A fitted model's guesses for real and hypothetical materials (not calculations)

We ran ML-r²SCAN+rVV10 on trigonal Bi₂Te₃ (space group P3̄m1, #164) (at a temperature of 300 K) and found that its median lifetime (heat carriers) is 24.8 ps. We ran ML-r²SCAN+rVV10 on tetragonal ordered CaSn₀.₅Si₀.₅As₂ (space group I4̄, #82) (at a temperature of 300 K) and found that its median lifetime (heat carriers) is 3.35 ps. When trigonal BaZrTeO₆ (space group P312, #149) (at a temperature of 300 K) is calculated with ML-r2SCAN, the median lifetime (heat carriers) is 8.6 ps. We ran ML-r2SCAN on Sc2S3 (space group R-3c) (at 300 K) and found that its median lifetime (heat carriers) is 10.9 ps. We ran ML-r2SCAN on tetragonal Zn₂GaPN₄ (space group I4̄, #82) (at a temperature of 300 K) and found that its median lifetime (heat carriers) is 74 ps. We ran ML-r2SCAN on trigonal Lu₆MgNbO₁₂ (space group P3̄1m, #162) (at a temperature of 300 K) and found that its median lifetime (heat carriers) is 18.7 ps. When tetragonal SrCuGe₄O₁₀ (space group P4/ncc, #130) (at a temperature of 300 K) is calculated with ML-r2SCAN, the median lifetime (heat carriers) is 1.43 ps. When Cu2FeNbO6 (space group Amm2) (at 300 K) is calculated with ML-r²SCAN+U, the median lifetime (heat carriers) is 8.4 ps. We ran ML-r²SCAN+rVV10 on orthorhombic SrCaZnP₂ (space group Cmc2₁, #36) (at a temperature of 300 K) and found that its median lifetime (heat carriers) is 9.1 ps. When trigonal In₂O₂(CeN₂) (space group P3̄m1, #164) (at a temperature of 300 K) is calculated with ML-r2SCAN, the median lifetime (heat carriers) is 15.8 ps. We ran ML-r2SCAN on orthorhombic ZnY₂O₄ (space group Imma, #74) (at a temperature of 300 K) and found that its median lifetime (heat carriers) is 10.6 ps. When monoclinic CaHfTeO₆ (space group Cm, #8) (at a temperature of 300 K) is calculated with ML-r2SCAN, the median lifetime (heat carriers) is 12.1 ps. We ran ML-r2SCAN on La2TeF4 (space group R-3m) (at 300 K) and found that its median lifetime (heat carriers) is 5.7 ps. We ran ML-r²SCAN+U on monoclinic Ba₂CoSiO₅ (space group C2/m, #12) (at a temperature of 300 K) and found that its median lifetime (heat carriers) is 7.3 ps. When trigonal CaMg₂F₆ (space group P3̄1m, #162) (at a temperature of 300 K) is calculated with ML-r²SCAN+U, the median lifetime (heat carriers) is 5.2 ps. When monoclinic La₄N₂S₃ (space group C2/c, #15) (at a temperature of 300 K) is calculated with ML-r2SCAN, the median lifetime (heat carriers) is 12.5 ps. When hexagonal K₂SnSi₃O₉ (space group P6₃/m, #176) (at a temperature of 300 K) is calculated with ML-r2SCAN, the median lifetime (heat carriers) is 4.8 ps. We ran ML-r2SCAN on trigonal SrGeMoSe₆ (space group P312, #149) (at a temperature of 300 K) and found that its median lifetime (heat carriers) is 5.9 ps. When trigonal LiAg₂FeV₂O₈ (space group P3̄, #147) (at a temperature of 300 K) is calculated with ML-r²SCAN+U, the median lifetime (heat carriers) is 4.5 ps. We ran ML-r²SCAN+rVV10 on rhombohedral ordered GeTe₀.₅S₀.₅ (space group R3m, #160) (at a temperature of 300 K) and found that its median lifetime (heat carriers) is 6.0 ps. When LuZnAs3S (space group C2) (at 300 K) is calculated with ML-r²SCAN+rVV10, the median lifetime (heat carriers) is 21.1 ps. When orthorhombic MnMo₂O₆ (space group Pbcn, #60) (at a temperature of 300 K) is calculated with ML-r²SCAN+U, the median lifetime (heat carriers) is 8.2 ps. We ran ML-r2SCAN on orthorhombic ordered Sr₀.₅Ca₀.₅Zn₂P₂ (space group Pbcn, #60) (at a temperature of 300 K) and found that its median lifetime (heat carriers) is 10.5 ps. When rhombohedral SrHo₇Mg₁₄Nb₇O₄₃ (space group R3, #146) (at a temperature of 300 K) is calculated with ML-r2SCAN, the median lifetime (heat carriers) is 15.6 ps. We ran ML-r2SCAN on rhombohedral Ba₇Ti₂Nb₄O₂₁ (space group R3̄m, #166) (at a temperature of 300 K) and found that its median lifetime (heat carriers) is 7.7 ps. When cubic ZnB₂O₄ (space group Fd3̄m, #227) (at a temperature of 300 K) is calculated with ML-r2SCAN, the median lifetime (heat carriers) is 22.5 ps. When monoclinic Pr₃C₂O₇Cl₃ (space group P2₁, #4) (at a temperature of 300 K) is calculated with ML-r2SCAN, the median lifetime (heat carriers) is 6.5 ps. When monoclinic Lu₂ScTe₃O₁₂F₃ (space group P2₁, #4) (at a temperature of 300 K) is calculated with ML-r2SCAN, the median lifetime (heat carriers) is 10.4 ps. When BaCdP4O12 (space group P21/c) (at 300 K) is calculated with ML-r2SCAN, the median lifetime (heat carriers) is 5.6 ps. We ran ML-r2SCAN on AgAlY4S8 (space group F-43m) (at 300 K) and found that its median lifetime (heat carriers) is 24.6 ps.